Rough figures, taken from calculations and perturbed at random

Formula  Symmetry  Case  Method  Remark  Result
α-aluminum(III) oxide  R-3c  Ga(Al)-Ga(Al) pair  approximate HSE  -  binding energy of the complex (neutral pair from neutral constituents, positive means attraction) -0.17 eV
rhombohedral lanthanum aluminium oxide  -  Sr(La)-Sr(La) pair  approximate HSE  -  binding energy of the complex (Sr(La)^{1-} + Sr(La)^{1-} -> (Sr(La)-Sr(La))^{2-}, positive means attraction) -0.15 eV
diamond-cubic germanium  Fd-3m  F(i)-In(Ge) pair  approximate HSE  -  binding energy of the complex (neutral pair from neutral constituents, positive means attraction) 0.98 eV
tungstenite (tungsten(IV) sulfide)  P6_3/mmc  H(i)-Re(W) pair  approximate HSE  the donor level of Re_W is probably too deep  binding energy of the complex (Re(W)^{0} + H(i)^{0} -> (Re(W)-H(i))^{0}, positive means attraction) 1.15 eV
cubic scandium sesquioxide  -  Zr(Sc)-Zr(Sc) pair  approximate HSE  -  binding energy of the complex (Zr(Sc)^{1-} + Zr(Sc)^{0} -> (Zr(Sc)-Zr(Sc))^{1-}, positive means attraction) 0.32 eV
diamond cubic elemental silicon  Fd-3m  S(Si)-As(Si) pair  approximate HSE  -  binding energy of the complex (p-type limit, EF = Ev, positive means attraction) -0.22 eV
4H-carborundum  -  V(Si)-Mg(Si) pair  approximate HSE  Mg_Si–v_Si can rearrange into a lower defect; v_Si can rearrange into a lower defect  binding energy of the complex (Mg(Si)^{1+} + V(Si)^{0} -> (Mg(Si)-V(Si))^{1+}, positive means attraction) 0.82 eV
hafnon (hafnium(IV) silicate)  -  Si(Hf)-La(Hf) pair  approximate HSE  the host may rearrange around La_Hf–Si_Hf(+1)  binding energy of the complex (La(Hf)^{0} + Si(Hf)^{1+} -> (La(Hf)-Si(Hf))^{1+}, positive means attraction) 0.9 eV
HfZrO4  Pc  Mg on Hf's site next to N on O's site, an ordered alloy  approximate HSE  -  binding energy of the complex (Mg(Hf)^{2-} + N(O)^{1+} -> (Mg(Hf)-N(O))^{1-}, positive means attraction) 0.52 eV
orthorhombic hafnium(IV) oxide (HfO2)  Pca2_1  Y(Hf)-Ta(Hf) pair  approximate HSE  -  binding energy of the complex (Ta(Hf)^{1+} + Y(Hf)^{0} -> (Ta(Hf)-Y(Hf))^{1+}, positive means attraction) -0.37 eV
wurtzite beryllium monoxide  -  Li(Be)-Li(Be) pair  approximate HSE  -  binding energy of the complex (neutral pair from neutral constituents, positive means attraction) 0.33 eV
wurtzite aluminium nitride  P6_3mc  S(N)-Mg(Al) pair  approximate HSE  -  binding energy of the complex (Mg(Al)^{1-} + S(N)^{1+} -> (Mg(Al)-S(N))^{0}, positive means attraction) 0.85 eV
CuAu-I ordered InGaAs2  P-4m2  Si on In's site next to Te on As's site, an ordered alloy  approximate HSE  -  binding energy of the complex (Si(In)^{1+} + Te(As)^{1+} -> (Si(In)-Te(As))^{2+}, positive means attraction) -0.47 eV
monoclinic ZrO2  P21/c  Hf on Zr's site next to Mg on Zr's site  approximate HSE  the host may rearrange around Hf_Zr–Mg_Zr(+1); the host may rearrange around Mg_Zr(+1)  binding energy of the complex (Hf(Zr)^{0} + Mg(Zr)^{1+} -> (Hf(Zr)-Mg(Zr))^{1+}, positive means attraction) 0.03 eV
MgO  Fm-3m  Na on Mg's site next to a vacancy of Mg  approximate HSE  -  binding energy of the complex (Na(Mg)^{0} + V(Mg)^{1+} -> (Na(Mg)-V(Mg))^{1+}, positive means attraction) 0.86 eV
wurtzite zinc monoxide  -  Sn(Zn)-Si(Zn) pair  approximate HSE  -  binding energy of the complex (neutral pair from neutral constituents, positive means attraction) -0.1 eV
zinc blende gallium(III) antimonide  F-43m  V(Sb)-Zn(Ga) pair  approximate HSE  v_Sb can rearrange into a lower defect  binding energy of the complex (Zn(Ga)^{1-} + V(Sb)^{1+} -> (Zn(Ga)-V(Sb))^{0}, positive means attraction) 0.71 eV
alpha-quartz SiO2  P3221  Mg on Si's site next to interstitial H  approximate HSE  -  binding energy of the complex (EF = Ev + Eg/2, positive means attraction) 3.5 eV
α-gallium mononitride  -  V(N)-Ca(Ga) pair  approximate HSE  -  binding energy of the complex (Ca(Ga)^{0} + V(N)^{2+} -> (Ca(Ga)-V(N))^{2+}, positive means attraction) 2.49 eV
cubic indium monophosphide  F-43m  H(i)-N(P) pair  approximate HSE  -  binding energy of the complex (N(P)^{0} + H(i)^{1+} + e⁻ -> (N(P)-H(i))^{0}, positive means attraction) 1.05 eV
A-type lanthanum sesquioxide  -  V(La)-F(O) pair  approximate HSE  F_O–v_La can rearrange into a lower defect; a level of F_O(0) may be missing  binding energy of the complex (F(O)^{0} + V(La)^{3-} -> (F(O)-V(La))^{3-}, positive means attraction) 0.74 eV
rutile GeO2  P42/mnm  F on O's site next to a vacancy of Ge  approximate HSE  F_O–v_Ge(+1) can rearrange into a lower defect; the host may rearrange around F_O–v_Ge(+1); F_O–v_Ge can rearrange into a lower defect; v_Ge(0) can rearrange into a lower defect; the host may rearrange around v_Ge(0); v_Ge can rearrange into a lower defect  binding energy of the complex (F(O)^{1+} + V(Ge)^{0} -> (F(O)-V(Ge))^{1+}, positive means attraction) 0.79 eV
bixbyite In2O3  Ia-3  Mo on In's site next to Sn on In's site  approximate HSE  -  binding energy of the complex (neutral pair from neutral constituents, positive means attraction) -0.79 eV
sinoite (disilicon dinitride oxide)  -  N(O)-F(O) pair  approximate HSE  F_O–N_O(-2) has rearranged away from the named sites  binding energy of the complex (n-type limit, EF = Ec, positive means attraction) -0.35 eV